{"compound": "Al3Cr3S4O4 (11-20)", "space_group": "P3m1, trigonal", "method": "ML-r²SCAN", "work function [eV]": 4.6}
{"compound": "Cu2Ge3SbSe7 (010)", "space_group": "Pnma, orthorhombic", "method": "ML-r2SCAN+rVV10", "work function [eV]": 5.1}